| Formula | Space group | Theory | Heat capacity per unit mass at constant volume and 298 K [J g⁻¹ K⁻¹] |
|---|---|---|---|
| intermetallic TaPdPt2 | #139 | ML-r²SCAN | 0.14 |